Machine-learning estimates for known or invented materials (not simulated directly)

Q: What does ML-r2SCAN+rVV10 with HSE06 band edges give for I4/mcm TiSb2(110) on I-42m Cu2CdSnS4(001) (remark: this method failed a lab check)?
A: The n-type Schottky barrier is 0.30 eV.

Task: estimate the ML-DFT (r2SCAN) result for Ag2SeO4 (Fddd, no. 70).
Answer: electron effective mass 0.38 m_e

Task: estimate the ML-r2SCAN+rVV10 with HSE06 band edges result for Ba vacancy in Ba2Te6Se (C2/c) (remark: further charges may be stable).
Answer: charge-state transition level (0/+) referenced to the VBM 0.13 eV

Task: estimate the ML-r2SCAN+rVV10 with HSE06 band edges result for P4/nmm Bi2OS2(001) on P4/nmm AgLaOS(001).
Answer: valence-band edge of Bi2OS2 above that of AgLaOS -0.73 eV